ML estimates for materials that may not exist.

* magnesium zinc telluride (MgZnTe2) (space group P-4m2): ML-HSE06 electronic part of the relative permittivity (εel) 6.08